Properties predicted by machine learning for real and hypothetical materials.

[ML-r2SCAN+rVV10 with HSE06 band edges] CoSi2(111)/monolayer Sb2Te3 (remark: this method failed a lab check): electron Schottky barrier = -0.03 eV
[ML-r2SCAN+rVV10 with HSE06 band edges] Ti2CCl2/monolayer PtS2 (remark: this method failed a lab check): electron Schottky barrier = 0.49 eV
[ML-r2SCAN+rVV10 with HSE06 band edges] Td-WTe2/monolayer SnO (remark: this method failed a lab check): electron Schottky barrier = 2.48 eV
[ML-r2SCAN+rVV10 with HSE06 band edges] Sb(0001)/monolayer MoS2 (remark: this method failed a lab check): electron Schottky barrier = 0.21 eV
[ML-r2SCAN+rVV10 with HSE06 band edges] monolayer BiOBr on As(0001) (remark: this method failed a lab check): electron Schottky barrier = -0.14 eV
[ML-r2SCAN+rVV10 with HSE06 band edges] Sn(100)/monolayer Bi2Te3 (remark: this method failed a lab check): electron Schottky barrier = -0.65 eV
[ML-r2SCAN+rVV10 with HSE06 band edges] Ta2Se/monolayer GaSe (remark: this method failed a lab check): electron Schottky barrier = 0.50 eV
[ML-r2SCAN+rVV10 with HSE06 band edges] monolayer PbI2 on Sn(100) (remark: this method failed a lab check): electron Schottky barrier = -0.06 eV